Surrogate-model predictions

zinc-blende GaAs (space group F-43m), Nb on Ga's site next to interstitial C
functional: ML-hybrid DFT (HSE06)
association energy (neutral defects, positive if bound): 0.87 eV

4H-silicon carbide, complex of a Ga substitutional on Si and a Ni interstitial
functional: ML-predicted hybrid DFT (HSE06)
association energy (Fermi level at the valence band maximum, positive if bound): 0.98 eV

molybdenite (molybdenum disulfide) (space group P6₃/mmc, no. 194), complex of a Lu substitutional on Mo and a Mn interstitial
functional: ML-predicted hybrid DFT (HSE06)
association energy (Fermi level at the valence band maximum, positive if bound): 0.99 eV

β-silicon nitride (space group P6₃/m, no. 176), complex of a B substitutional on Si and a Sr substitutional on Si
functional: ML-hybrid DFT (HSE06)
association energy (neutral defects, positive if bound): 1.73 eV